Estimated by a model fitted to DFT

compound  method  remark  work of interfacial separation [J/m^2]
Pt(111)/CrO2(110) interface  ML-predicted r2SCAN+rVV10  -  1.55
TaSi2(10-10)/AgGaTe2(101) interface  ML-predicted r2SCAN+rVV10  this method failed a lab check: work of separation  1.5